# Predictions of a model fitted to DFT for real and hypothetical materials (not calculations)

[ML-r2SCAN meta-GGA] orthorhombic Fe7Co (Cmmm, orthorhombic), neutral Fe vacancy, Fe-rich: E_f = 2.0 eV
[ML-r2SCAN meta-GGA] BaCdAsH (P4/nmm), neutral Ba vacancy, Ba-rich: E_f = 4.7 eV
[ML-r2SCAN meta-GGA] hexagonal MgGa3B2 (P6422, hexagonal), neutral Mg vacancy, Mg-rich: E_f = 1.1 eV
[ML-r2SCAN meta-GGA] ScCoC2 (P4/nmm), neutral C vacancy, C-rich: E_f = 0.8 eV
[ML-r2SCAN meta-GGA] tetragonal InIrGe (P42/mmc, tetragonal), neutral Ir vacancy, Ir-rich: E_f = 1.3 eV
[ML-r2SCAN meta-GGA] Li5Ca4MnNi5O15 (P-1), neutral O vacancy, O-rich: E_f = 1.7 eV
[ML-r2SCAN meta-GGA] Hf2Ag (I4/mmm), neutral Ag vacancy, Ag-rich: E_f = 1.4 eV
[ML-r2SCAN meta-GGA] hexagonal Ca13Ta16O48 (P-6m2, hexagonal), neutral O vacancy, O-rich: E_f = 5.8 eV